Machine-learning estimates, not calculations

crystal, space group, system, functional, result
cubic scandium(III) oxide, Ia-3, As_Sc–Cl_i pair, ML-HSE06, complex binding energy for EF = Ev + Eg/2 (> 0 is attractive) 1.06 eV
HfO2, Pca21, Br on O's site next to interstitial Na, ML-estimated HSE06, complex binding energy for neutral pair from neutral constituents (> 0 is attractive) 1.09 eV
2H-molybdenum(IV) sulfide, -, Ge_Mo–Sb_Mo pair, ML-estimated HSE06, complex binding energy for (Ge_Mo–Sb_Mo)⁻¹ from Ge_Mo⁰ + Sb_Mo⁻¹ (> 0 is attractive) 0.04 eV
low quartz (silicon dioxide), -, Se_O–V_O pair, surrogate HSE06, complex binding energy for (Se_O–V_O)⁰ from Se_O⁰ + V_O⁰ (> 0 is attractive) 0.64 eV
CaF2, Fm-3m, Ta on Ca's site next to interstitial F, ML-HSE06, "complex binding energy for n-type limit, EF = Ec (> 0 is attractive) -0.64 eV"
cubic gallium(III) phosphide, -, C_i–Ga_i pair, estimated HSE06, complex binding energy for (C_i–Ga_i)⁺³ from C_i⁰ + Ga_i⁺³ (> 0 is attractive) 1.15 eV
β-gallia, -, Re_Ga–S_O pair, estimated HSE06, complex binding energy for neutral pair from neutral constituents (> 0 is attractive) 0.09 eV
HfZrO4, Pc, "Ga on Zr's site next to interstitial Be, an ordered alloy", ML-HSE06, complex binding energy for neutral pair from neutral constituents (> 0 is attractive) 4.01 eV
indium gallium zinc oxide, P2/m, "Be_Ga–Hf_In pair, an ordered alloy", ML-estimated HSE06, complex binding energy for (Be_Ga–Hf_In)⁰ from Be_Ga⁻¹ + Hf_In⁺¹ (> 0 is attractive) 0.4 eV
fluorite cerium(IV) oxide, -, C_O–N_i pair, estimated HSE06, complex binding energy for (C_O–N_i)⁻³ from C_O⁻² + N_i⁻¹ (> 0 is attractive) 0.26 eV
hafnon (hafnium orthosilicate), -, Cd_Hf–Ga_Hf pair, ML-HSE06, complex binding energy for neutral pair from neutral constituents (> 0 is attractive) 0.6 eV
4H-carborundum, P63mc, P_Si–Te_Si pair, ML-estimated HSE06, complex binding energy for EF = Ev + Eg/2 (> 0 is attractive) -0.91 eV
cuprite dicopper oxide, -, Mg_Cu–Fe_i pair, estimated HSE06, complex binding energy for (Mg_Cu–Fe_i)⁺¹ from Mg_Cu⁰ + Fe_i⁺¹ (> 0 is attractive) 0.72 eV
2H-tungsten disulphide, P63/mmc, Mn_W–Ta_W pair, ML-estimated HSE06, complex binding energy for EF = Ev + Eg/2 (> 0 is attractive) 0.07 eV
diamond cubic elemental silicon, Fd-3m, vanadium on a lattice site paired with interstitial Na, ML-predicted HSE06, complex binding energy for neutral pair from neutral constituents (> 0 is attractive) 0.88 eV
cubic Y2O3, Ia-3, Cl on O's site next to interstitial F, ML-HSE06, complex binding energy for (Cl_O–F_i)⁻² from Cl_O⁻¹ + F_i⁻¹ (> 0 is attractive) 0.24 eV
wurtzite gallium(III) nitride, P63mc, Al_Ga–Se_N pair, ML-predicted HSE06, complex binding energy for neutral pair from neutral constituents (> 0 is attractive) -0.09 eV
rhombohedral lanthanum aluminum oxide, -, B_Al–Li_i pair, ML-HSE06, complex binding energy for (B_Al–Li_i)⁺¹ from B_Al⁰ + Li_i⁺¹ (> 0 is attractive) 0.48 eV
alpha-aluminium oxide, -, Ga_Al–Sr_Al pair, ML-HSE06, complex binding energy for (Ga_Al–Sr_Al)⁻¹ from Ga_Al⁰ + Sr_Al⁻¹ (> 0 is attractive) 0.06 eV
germanium-I, -, Sb_Ge–N_i pair, ML-predicted HSE06, "complex binding energy for p-type limit, EF = Ev (> 0 is attractive) -0.05 eV"
wurtzite ZnO, P63mc, interstitial Cr next to interstitial Li, surrogate HSE06, complex binding energy for (Cr_i–Li_i)⁺⁴ from Cr_i⁺³ + Li_i⁺¹ (> 0 is attractive) -1.19 eV
rock salt magnesia, -, Be_Mg–Li_Mg pair, ML-estimated HSE06, complex binding energy for (Be_Mg–Li_Mg)⁻¹ from Be_Mg⁰ + Li_Mg⁻¹ (> 0 is attractive) 0.24 eV
cubic indium sesquioxide, -, Ti_In–W_In pair, ML-HSE06, complex binding energy for (Ti_In–W_In)⁺³ from Ti_In⁺¹ + W_In⁺³ + e⁻ (> 0 is attractive) -0.51 eV
zinc-blende GaAs, F-43m, vacancy of Ga next to interstitial F, ML-estimated HSE06, complex binding energy for (V_Ga–F_i)⁰ from V_Ga⁻¹ + F_i⁺¹ (> 0 is attractive) 1.53 eV